These calculated values have been blurred a little, so none is exact.

With approximate HSE06, the transition level above valence band (-1/-2) for a pair made of a Zr-on-Al substitution and a Zr-on-Al substitution in alpha-aluminium oxide (R3̄c) is about 7.9 eV.
The approximate PBE0 number for the transition level above valence band (-2/-3) of a pair made of a Mg-on-Si substitution and a N-on-O substitution in low quartz (silicon dioxide) (remark: Mg_Si–N_O(-3) may not be converged; Mg_Si–N_O can rearrange into a lower defect) is 5.99 eV.
For a pair made of a Si-on-Zr substitution and an interstitial F atom in monoclinic zirconium oxide (P2₁/c) (remark: some electrons of Si_Zr–F_i(-3) may be the host's own; Si_Zr–F_i can rearrange into a lower defect), the transition level above valence band (-1/-3) at the approximate PBE0 level of theory is about 5.4 eV.
Within the approximate HSE06 approximation, the transition level above valence band (+1/0) for a germanium divacancy in zincblende Si₀.₅Ge₀.₅ (ordered alloy) (remark: v_Ge–v_Ge(+1) can rearrange into a lower defect; v_Ge–v_Ge(0) can rearrange into a lower defect; at or just beyond a band edge in HSE06) takes the value about -0.2 eV.
For La on Hf's site next to Ti on Hf's site in HfZrO4 (Pc, an ordered alloy), the transition level above valence band (-1/-2) at the approximate HSE06 level of theory is about 4.13 eV.
The transition level above valence band (+1/0) that approximate HSE06 assigns to a pair made of a Cl-on-S substitution and a F-on-S substitution in molybdenite (molybdenum(IV) sulfide) (P6₃/mmc) is about 1.0 eV.
Approximate HSE06 predicts the transition level above valence band (+1/0) for O vacancy in HfO2 (Pca21) to be about 4.3 eV.
The approximate HSE06 transition level above valence band (+1/0) for a pair made of a F-on-O substitution and a Fe-on-Ga substitution in β-gallia (C2/m) is 3.42 eV.
Q: What is the approximate PBE0 transition level above valence band (0/-1) for a pair made of a B-on-Mg substitution and a vacancy on the O sublattice in MgO (magnesia) (Fm3̄m) (remark: B_Mg–v_O can rearrange into a lower defect)? A: about 5.85 eV.
For a pair made of an Al-on-Si substitution and a Hf-on-Si substitution in low quartz (silicon dioxide) (remark: the host may rearrange around Al_Si–Hf_Si(+1)), the transition level above valence band (+1/0) expected from approximate PBE0 is about 0.71 eV.
Our approximate PBE0 estimate of the transition level above valence band (+1/-1) for a pair made of a Zn antisite on the Ga site and a vacancy on the O sublattice in InGaZnO₄ (indium gallium zinc oxide) (P2/m, ordered alloy) is about 3.17 eV.
In approximate HSE06, the transition level above valence band (+1/-1) associated with a pair made of an Ag-on-Zn substitution and a vacancy on the S sublattice in zincblende zinc(II) sulfide is about 1.34 eV.
Our approximate r2SCAN estimate of the transition level above valence band (-2/-3) for a pair made of a Ga-on-Si substitution and a Mg-on-Si substitution in 4H-carborundum is about 2.0 eV.
